Surrogate-model predictions

Q: What does ML-estimated HSE06 give for a Cd dopant on a Hf site neighboring a Lu dopant on a Hf site in polar orthorhombic HfO2 (No. 29)?
A: The binding energy (positive if they attract) (Cd_Hf(0) + Lu_Hf(-1) → Cd_Hf–Lu_Hf(-1)) is 0.45 eV.

Q: What does ML-estimated HSE06 give for Na on C's site next to P on C's site in 4H-SiC (P63mc)?
A: The binding energy (positive if they attract) (Na_C(+1) + P_C(+1) → Na_C–P_C(+2)) is 0.07 eV.

Task: estimate the estimated HSE06 result for W on Ga's site next to interstitial C in wurtzite GaN (P63mc) (remark: shallow levels aren't counted).
Answer: transition level above valence band (+3/+2) 0.97 eV